Approximate values: calculated results with some random noise added.

Approximate r2SCAN+rVV10 with HSE06 band edges puts the ΔEc (YOBr relative to GeBi2Te4) for a vertical YOBr/GeBi2Te4 heterostructure of monolayers at about 2.32 eV.
The energy with respect to the main interfacial site when replacing indium in the first atomic layer of In0.5Ga0.5P for Al replacing Ga or In at the interface of In0.5Ga0.5P grown on GaAs(001) (1.56×10¹⁴ per cm²), according to approximate r²SCAN, is 0.02 eV.
When the junction between In0.625Al0.375As0.9375Sb0.0625 and InAs grown on InAs(110) is treated with approximate HSE06 + SOC, the ΔEv (In0.625Al0.375As0.9375Sb0.0625 relative to InAs) is about -0.26 eV.
Entry for the Ag host with F solute at T = 850 K: approximate r²SCAN ΔG_seg at grain boundaries = -0.81 eV.
Within approximate HSE06, the E_CBM - E(0/-) for a complex of a substitutional Li impurity at the Zn site and a substitutional Mg impurity at the Zn site in zinc oxide comes to 2.38 eV.
Note that the approximate r²SCAN complex binding energy (energy released on pairing) for (La(Zr)–Si(Zr))′ from La(Zr)′ + Si(Zr)^× for La on Zr's site next to Si on Zr's site in monoclinic ZrO2 (P21/c) is 0.58 eV.
Approximate r2SCAN+rVV10 with HSE06 band edges | C2/m CuAl(11-2) on Pnma LaAsTe(101) (remark: this method failed a lab check: a barrier's change between two metals on one substrate) | EF − Ev at the interface | -0.04 eV
Approximate r2SCAN+rVV10 | a hexagonal V2GaC (0001)/orthorhombic LaYO3 (110) junction (remark: this method failed a lab check: work of separation) | interface separation energy | 2.57 J/m²
We report the approximate HSE06 2D migration barrier in the (0 0 1) plane for In(i) migration in aluminum nitride (q = +3) (remark: r2SCAN's barrier changed by +0.38 eV from the smaller supercell to the larger, so it may not be converged in the cell's size; In r2SCAN a form with the displaced host atom further from the guest, or the host further rearranged, lies up to 0.3 eV below the lowest compact form) as 2.4 eV.
We report the approximate PBE0 E(-/3-) - E_VBM for a complex of a substitutional Ge impurity at the Zr site and a substitutional Sc impurity at the Zr site in baddeleyite (zirconia) as about 4.57 eV.
Based on approximate r²SCAN, the diffusion activation energy Q for Nb migration by the vacancy mechanism in Au (Fm-3m, fcc, on Au's site, paired with a vacancy of Au) is estimated at about 2.7 eV.
Method: approximate HSE06; property: 2D migration barrier in the (0 0 1) plane; structure: W(i) migration in boron nitride (P63/mmc, no. 194, hexagonal, q = +2, unpaired electrons: 2); value: 1.9 eV.
The approximate r2SCAN+rVV10 with HSE06 band edges value of the Ec − EF at the interface for Pb(111) on GaPO4(01−12) (berlinite structure) is 2.4 eV.
Property: ΔEc (InP relative to In0.75Al0.25As0.1875P0.8125); system: In0.75Al0.25As0.1875P0.8125/InP on InP(001); approximate HSE06 + SOC value: -0.23 eV.
What does approximate HSE06 + SOC give for the shift in the Schottky barrier for electrons of sulfur replacing silicon at site 2 (surrounded by 1 Ti and 4 Si) in atomic plane 2 of sample 26 of an amorphous Ti0.50Si0.50 contact on silicon? about -0.25 eV.
Our approximate dielectric-dependent hybrid + SOC estimate of the ΔEc (AgTaO3 relative to PbTiO3) for the junction between PbTiO3 and AgTaO3 grown on SrTiO3(001) (remark: this method failed a lab check: barrier for electrons) is about 0.4 eV.
The approximate HSE06 result for the bulk-to-interface segregation energy ΔE_seg (In0.5Al0.5As bulk reference) of Bi in place of As at the interface of In0.5Al0.5As on In0.5Ga0.5As(001) (1.44×10¹⁴ per cm²) is about -0.1 eV.
